Estimated by a model fitted to DFT

crystal & theory & remark & W$_{sep}$ [J/m²] \\
\hline
P63/mcm Y5Si3(0001) on F-43m InAs(111)A & ML-predicted r2SCAN+rVV10 & this method failed a lab check: work of separation & 2.18 \\